Estimates from a network trained on simulations.

* Al2Ga2Sb3As (space group I-42m), interstitial H: ML-r2SCAN+rVV10, against HSE06's band edges defect's deepest level, from the nearer band edge 0.465 eV
* In3O6Y (space group R-3), H interstitial (H_i): ML-r2SCAN, against HSE06's band edges defect's deepest level, from the nearer band edge 0.318 eV
* trisilicon tetranitride (space group P31c), Ga incorporated on the Si sublattice (Ga_Si): ML-r2SCAN, against HSE06's band edges defect's deepest level, from the nearer band edge 0.93 eV
* CHf2N4 (space group P-3m1), vanadium incorporated on the Hf sublattice: ML-r2SCAN, against HSE06's band edges defect's deepest level, from the nearer band edge 1.45 eV